Estimates, from a fitted model

Columns: ML-estimated bulk modulus K [GPa]; ML-estimated Debye temperature Θ_D [K]; ML-estimated CTE [ppm/K]; ML-estimated volume per atom [Å³]; ML-estimated heat conductivity [W/(cm K)]
Gd5Ge0.4Sb2.6: 61 212 13 28 0.0179
YbGe2Rh2: 140 273 11 17.2 0.220
Sm2Zr2S7: 80 314 12 22 0.0106
LaRuAs: 110 250 10 22 0.059
Ga(FeP)2: 110 448 13 13.2 0.060
Sr0.5Ba0.5MgSi2O6: 100 547 10 12.3 0.0254
KGaSi2O6: 75 533 10 12.8 0.0383
ZnFe(TiO3)2: 170 531 9 10.5 0.0273